Rough figures, taken from calculations and perturbed at random.

In approximate r2SCAN (VASP, relaxed), the segregation energy from the bulk associated with the P_Si defect coordinated to 3 Ge and 1 Si at site 2 in plane 2 of Si0.5Ge0.5/a-Ti0.50(Si,Ge)0.50 junction sample 11 is about -0.5 eV.
Based on approximate r2SCAN (Ansatz, unrelaxed), the segregation energy from the bulk for As substituting for Si in plane 2 (site 1, 4 Si neighbors) at the a-Ti0.33Si0.67/Si interface, sample 1 is estimated at about -0.5 eV.
The table lists the approximate DFT (r2SCAN) segregation energy (from the interior of Si) for Li as an interstitial at the interface of Si0.5Ge0.5 on Si(111) (1.95×10¹⁴ per cm²) (remark: the alloy is an ordered stand-in) as about -0.10 eV.
The binding energy (positive if they attract) (Y_Ti(-1) + H_i(+1) → Y_Ti–H_i(0)) for a hydrogen interstitial next to yttrium substituting for titanium in anatase TiO2 (I41/amd, no. 141), according to approximate hybrid DFT (HSE06), is 0.3 eV.
Here the electron barrier from the lower sheet into the upper for ZrSSe on WSe2 is given by approximate r2SCAN+rVV10 with HSE06 band edges as about -0.9 eV.
Going by approximate hybrid DFT (HSE06), the binding energy (positive if they attract) (Al_Si(0) + S_O(+1) → Al_Si–S_O(+1)) for sulfur substituting for oxygen next to aluminum substituting for silicon in α-quartz SiO2 should be 2.26 eV.
Estimated electron barrier from the lower sheet into the upper for a ZrNI/Mo0.75W0.25S2 heterobilayer (approximate r2SCAN+rVV10 with HSE06 band edges): about -0.04 eV.
Applied to a Mo0.25W0.75Te2/GaSe heterobilayer, approximate r2SCAN+rVV10 with HSE06 band edges gives the electron barrier from the lower sheet into the upper as -0.69 eV.
Estimated metastable transition level above valence band (+2/+1) for nitrogen substituting for oxygen next to hafnium substituting for yttrium in cubic Y2O3 (Ia-3, no. 206) (approximate DFT (r2SCAN)): about 1.24 eV.
Note on the silicon self-interstitial next to a substitutional tin impurity in Si: metastable transition level below conduction band (+1/0) with approximate hybrid DFT (HSE06) is 0.18 eV.
The predicted unrelaxed work of separation for a film of crystalline W3Ru on a-Al2O3 (remark: a learned potential made the glass), using approximate DFT (r2SCAN), is 2.87 J/m².
Turning to the interface of Al0.9375Ga0.0625As0.6875P0.3125 with AlP, coherently strained to (001)-oriented GaAs0.4375P0.5625, the approximate HSE06 + spin-orbit coupling electron barrier from the first layer into the second amounts to -0.40 eV.
We report the approximate r2SCAN+rVV10 work of separation for P6/mmm CoSn(0001) on P-4m2 HgCdTe2(100) [zincblende (110)] (remark: this method failed a lab check: work of separation) as 1.30 J/m².
Approximate DFT (r2SCAN) puts the energy relative to the main interface site (as an interstitial, in the interior of AlN) for the AlN/GaN(0001) heterojunction with an interfacial Cl interstitial (impurity sheet density 2.85×10¹⁴ cm⁻²) at about 0.49 eV.
Entry for a fluorine interstitial next to aluminum substituting for zinc in InGaZnO4 (P2/m, no. 10, alloy in an ordered configuration) (remark: F_i can rearrange into a lower defect): approximate hybrid DFT (HSE06) binding energy (positive if they attract) (between neutral defects) = 2.47 eV.
If you need the segregation energy from the bulk for Se for Ge in the film (site 3, with 3 Ti, 1 Ge and 2 Si as neighbours) at a contact of amorphous Ti0.50(Si,Ge)0.50 on Si0.5Ge0.5, sample 1, approximate r2SCAN (VASP, relaxed) gives about -1.85 eV.
For Sb in place of N at the interface of Al0.25Ga0.75N on GaN(0001) (2.85×10¹⁴ per cm²), the segregation energy (from the interior of GaN) at the approximate hybrid DFT (HSE06) level of theory is about 0.0 eV.
